Estimated by a model fitted to DFT

{"formula": "monoclinic HfO2", "case": "Mg_Hf substitution paired with a Mo_Hf substitution", "xc": "surrogate HSE06", "remark": "shallow levels aren't counted", "0/-1 ionization level above the VBM [eV]": 3.09}